ML-DFT (r2SCAN) predicts that a (0001)-oriented surface of ClF₂Na [R3̄m, no. 166] (from the bulk band edges) has an ionization energy of 7.40 eV.
ML-DFT (r2SCAN) gives CoGa₂LaNi₂ [Cmmm, no. 65] a bulk modulus of 119 GPa.
ML-DFT (r2SCAN) predicts that bismuth tantalate [P2/c, no. 13] (remark: without LO-TO splitting) has an ω_max(Γ) of 800 cm^-1.
ML-DFT (r2SCAN) gives a (101)-oriented surface of Ni₂PaSi₂ [I4/mmm, no. 139] an E_surf of 2.15 J/m^2.
an ML model of a dielectric-dependent hybrid+SOC gives β-Al₁.₂₅In₀.₅Ga₀.₂₅O₃/β-Ga₂O₃, pseudomorphic on β-Ga₂O₃(001) (remark: this method failed a lab check) a hole barrier from β-Al₁.₂₅In₀.₅Ga₀.₂₅O₃ into β-Ga₂O₃ of -0.12 eV.
ML-DFT (r2SCAN) gives Yb₃Si₅/Ga₂AsP (110) an areal energy density of the interface of 0.01 J/m^2.
ML-r2SCAN+rVV10 with HSE06 band edges predicts that N on O's site in Bi2TeO2 [C2/m] (remark: further charges may be stable) has a (0/-1) CTL above the VBM of 0.03 eV.
ML-r2SCAN+U predicts that a (112̄0)-oriented surface of ordered W₀.₆Mo₀.₄O₃ [R3c, no. 161] has an ionization energy of 8.62 eV.
ML-hybrid DFT (HSE06) predicts that AlO₃Sn [P3̄, no. 147] has a predicted band gap E_g of 3.56 eV.
ML-r2SCAN with hybrid band edges predicts that a GaN channel with an a-Ta₀.₈Si₀.₂S₂.₄ dielectric (remark: a learned potential made the glass; this method failed a lab check) has a conduction band discontinuity (Ta₀.₈Si₀.₂S₂.₄ minus GaN) of 0.98 eV.
ML-r2SCAN+rVV10 with HSE06 band edges gives a trigonal Ge₂Sb₂Te₅ (0001)/rhombohedral ZnPdF₆ (011̄2) heterostructure a hole barrier from Ge₂Sb₂Te₅ into ZnPdF₆ of 3.36 eV.
ML-hybrid DFT (HSE06) gives CdAs2·2H2O [C2/m] a predicted band gap E_g of 3.02 eV.
ML-DFT (r2SCAN) gives Sr6BiAl(ScO3)6 [R-3] a hole effective mass m_p* of 4.5 m0.
ML-DFT (r2SCAN) predicts that Cd₈FePd₇ [Fd3̄m, no. 227] has a predicted band gap E_g of 0.00 eV.
ML-r2SCAN+rVV10 with HSE06 band edges gives P213 OsSi(100) on Pm-3m KHgF3(100) a hole barrier from OsSi into KHgF₃ of 1.75 eV.
an ML model of a dielectric-dependent hybrid+SOC gives β-AlInₓGa₁₋ₓO₃ (x = 0.25)/β-AlInₓGa₁₋ₓO₃ (x = 0.5), pseudomorphic on β-Al₁.₅In₀.₂₅Ga₀.₂₅O₃(010) (remark: this method failed a lab check) an electron barrier from β-AlIn₀.₂₅Ga₀.₇₅O₃ into β-AlIn₀.₅Ga₀.₅O₃ of -0.64 eV.